Estimates only: a machine-learned model predicted what each named method would give, and no value below is a calculation or measurement. Some random noise has been added.

Our ML-predicted r2SCAN+rVV10 estimate of the impurity-modified work of separation for the Pd(111)-on-ZrO2(111) (baddeleyite structure) interface carrying N impurities at 7.1e14 cm⁻² (remark: this method failed a lab check: a work of adhesion's change between two substrates) is about 0.2 J/m2.
If you need the work of separation after relaxation for the Cu(111)/calcium hexaboride-type YB6(111) stack with 10.4 N atoms per square nanometre between the layers (remark: not checked against measurements), ML-predicted r2SCAN gives about 1.14 J/m².
As for interstitial Zn at the interface between Mg and Si(111) (remark: an idealized interface), the bulk-to-interface transfer energy (dopant energy at the best interface site minus that in the semiconductor) with ML-predicted r2SCAN comes out at -2.1 eV.
Question: For a defect pair in cuprite Cu2O with an extra Pt atom between lattice sites next to the N_i defect, what is the binding energy (cost of moving the two defects far apart, all species neutral) in ML-predicted HSE06? Answer: 3.3 eV.
ML-predicted HSE06 predicts the binding energy (cost of moving the two defects far apart, all species neutral) for a vacancy on the O sublattice and a single S interstitial on neighbouring sites in Sc2O3 (Ia-3) to be 7.5 eV.
The ML-predicted HSE06 defect-defect binding energy for the C vacancy next to Br occupying one C site in SiC (P63mc) (remark: all defects neutral) is about 3.0 eV.
The ML-predicted HSE06 binding energy (separated minus paired, all defects neutral) for the Zr_i defect in the first coordination shell of an interstitial Li atom in SiGe (F-43m) is 0.9 eV.
Going by ML-predicted HSE06, the association energy (energy released on pairing, with all species neutral) for a complex of the Ga_Si substitutional defect and Ag on the Si sublattice at nearest-neighbour separation in SiGe should be 0.1 eV.
In this work, the relaxed separation work for Ni(111) on monoclinic tungsten trioxide-type WO3(010) with 8.1 atoms/nm² of F between them (remark: this method failed a lab check: a work of adhesion's change between two substrates) at the ML-predicted r2SCAN+rVV10 level is 0.9 J/m2.
What does ML-predicted HSE06 give for the attachment energy (one extra neutral interstitial joining a neutral cluster, positive if bound) of Li at an interstitial site bound to a vacancy whose nearest neighbours include one Se in germanium? 2.09 eV.
Q: What is the ML-predicted HSE06 neutral complex binding energy for Nb on the Ge sublattice as a nearest neighbour of the Nb_Si substitutional defect in SiGe (F-43m)? A: 0.9 eV.
Note that the ML-predicted r2SCAN interfacial segregation energy (energy at the preferred interface site, taking the semiconductor interior as zero) for interstitial W placed at the Yb-on-Si(111) interface (remark: an idealized interface) is about -0.87 eV.
